Properties predicted by machine learning for real and hypothetical materials (not first-principles results):

ML-r2SCAN run on CsMnIO6 (P312) finished: magnetic moment = 0.000 μB per atom
ML-r2SCAN run on Y₄Ni₃Zn (Pm) finished: interband ε2 (3 eV) = 10.5
ML-r2SCAN run on Sr₂RhC₂ (C2/m) finished: highest plasma frequency = 3.31 eV
ML-r2SCAN run on CaFeN₁₄ (Fm3̄m) finished: magnon bandwidth = 8.0 meV